amorphous lead titanium oxide (Ti/(Pb+Ti) = 0.49) by ML-r2SCAN+rVV10 (remark: a learned potential made the glass) -> elastic modulus 50.5 GPa
Cr (space group No. 229), Hf in dilute solid solution by ML-DFT (r2SCAN) -> heat of solution with respect to the pure elemental solute 1.44 eV
Be<sub>4</sub>Cd<sub>3</sub>Al<sub>5</sub>O<sub>16</sub>(1-12) slab (space group No. 2) by ML-DFT (r2SCAN) -> IP 6.42 eV
1L WS<sub>2</sub> in contact with RuAl(110) by ML-r2SCAN+rVV10 with HSE06 band edges (remark: this method failed a lab check) -> Schottky barrier height for electrons 0.84 eV